# Estimates from a network trained on simulations for possibly hypothetical materials (not simulated directly)

We ran ML-DFT (r2SCAN) on Nb–Si–Al–O glass (21.1 at.% Nb, 6.9 at.% Si, 2.1 at.% Al and 69.8 at.% O) (remark: a learned potential made the glass) and found that its static dielectric constant is 14.6.

We ran ML-DFT (r2SCAN) on Hf–La–Zr–Si–O glass (16.1 at.% Hf, 9.8 at.% La, 4.9 at.% Zr, 4.2 at.% Si and 65 at.% O) (remark: a learned potential made the glass) and found that its static dielectric constant is 19.3.

We ran ML-DFT (r2SCAN) on amorphous Te43In41Ge16 oxide (remark: a learned potential made the glass) and found that its static dielectric constant is 15.3.

We ran ML-DFT (r2SCAN) on Zr–Y–O glass (29.4 at.% Zr, 4.8 at.% Y and 65.9 at.% O) (remark: a learned potential made the glass) and found that its static dielectric constant is 23.4.

When Sn–Zn–Al–Ga–O glass (22.7 at.% Sn, 8.9 at.% Zn, 4.5 at.% Al, 1.1 at.% Ga and 62.8 at.% O) is calculated with ML-DFT (r2SCAN) (remark: a learned potential made the glass), the static dielectric constant is 13.9.

When Y–Ti–Zr–O glass (22.6 at.% Y, 10.8 at.% Ti, 3.7 at.% Zr and 62.9 at.% O) is calculated with ML-DFT (r2SCAN) (remark: a learned potential made the glass), the static dielectric constant is 21.5.

We ran ML-DFT (r2SCAN) on Zr–Al–Hf–O glass (25.7 at.% Zr, 5.5 at.% Al, 3.1 at.% Hf and 65.8 at.% O) (remark: a learned potential made the glass) and found that its static dielectric constant is 21.4.

When Nb–Sr–O glass (19.2 at.% Nb, 16.4 at.% Sr and 64.4 at.% O) is calculated with ML-DFT (r2SCAN) (remark: a learned potential made the glass), the static dielectric constant is 15.8.